# Predictions of a model fitted to DFT for possibly hypothetical materials (not first-principles results)

K₂CeCdS₄ [No. 10] by ML-r²SCAN with spin–orbit coupling -> valence spin splitting coefficient α 0.000 eV Å
Sr₂CrN₃ [No. 2] by ML-r²SCAN with spin–orbit coupling -> valence spin splitting coefficient α 0.000 eV Å